Estimated by a model fitted to DFT

At the surrogate HSE06 level, a defect pair of tungsten-site molybdenum and tungsten-site tin (MoW–SnW) in 2H-tungsten disulphide (remark: shallow levels aren't counted) shows a (1-/0) acceptor level above the valence band of 0.22 eV. According to ML-estimated HSE06, a defect pair of oxygen-site bromine and a gallium self-interstitial (Br_{O}–Ga_{i}) in β-gallia has an association energy for Br_{O}^{1+} + Ga_{i}^{1+} -> (Br_{O}-Ga_{i})^{2+} (positive means attraction) of -0.32 eV. At the ML-estimated r2SCAN level, W_{i} diffusion in θ-aluminium oxide (q=+3) shows a migration barrier of 1.64 eV. According to ML-estimated r2SCAN, F_{i} diffusion in germanium (q=+1) has a migration barrier of 1.22 eV. According to ML-estimated HSE06, a defect pair of indium-site hafnium and an indium-on-zinc antisite defect (HfIn–InZn) in indium gallium zinc oxide (P2/m) (chemically ordered alloy) has an association energy for Hf_{In}^{1+} + In_{Zn}^{1+} -> (Hf_{In}-In_{Zn})^{2+} (positive means attraction) of -0.21 eV. At the ML-predicted HSE06 level, a defect pair of cadmium-site silver and cadmium-site silver (AgCd–AgCd) in cadmium(II) telluride shows an association energy for Ag_{Cd}^{1-} + Ag_{Cd}^{0} -> (Ag_{Cd}-Ag_{Cd})^{1-} (positive means attraction) of 0.09 eV. At the surrogate HSE06 level, a defect pair of an aluminum-site vacancy and vanadium in an interstitial position in aluminium arsenide shows an association energy for V_{Al}^{3-} + vanadium_{i}^{1+} -> (V_{Al}-vanadium_{i})^{2-} (positive means attraction) of 2.21 eV. At the ML-predicted HSE06 level, interstitial H next to interstitial vanadium (V, which isn't a vacancy) in HfSiO4 (I41/amd) shows an association energy for H_{i}^{1-} + vanadium_{i}^{0} -> (H_{i}-vanadium_{i})^{1-} (positive means attraction) of 0.83 eV.